ML estimates for known or invented materials (not first-principles results).

Ca₅Nb₅O₁₇ (R3̄, No. 148), neutral Va(O) center, O-rich limit by ML-DFT-r2SCAN -> E_form 5.73 eV
Mg₂Sn (magnesium stannide) (Fm3̄m, No. 225) by ML-r2SCAN, quasi-harmonic to first order -> mean linear thermal expansion coefficient at room temperature from r2SCAN 15.3 10⁻⁶/K
RbK₂TaO₄ (Imm2, No. 44) by ML-DFT-HSE06 -> predicted electronic band gap 5.16 eV
N in Pd at 400 K by ML-DFT-r2SCAN -> grain-boundary segregation free energy ΔG_seg -0.44 eV
LaMg(100)/NaCl(100) by ML-r2SCAN+rVV10 (remark: this method failed a lab check) -> interface separation energy 0.39 J/m²
BaAuIn₅(103) surface (P4/mmm, No. 123) by ML-r2SCAN+rVV10 -> electron work function 3.53 eV
BaCdSi2P4 (I-4), Sn on Si's site by an ML model of the study of a defect (r2SCAN, against HSE06's band edges) (remark: further charges may be stable) -> mid-gap defect formation energy in the most favourable chemical-potential limit 0.37 eV
amorphous Hf81Al19 oxynitride with 18% N by ML-r2SCAN+rVV10 (remark: a learned potential made the glass) -> tensile modulus 160 GPa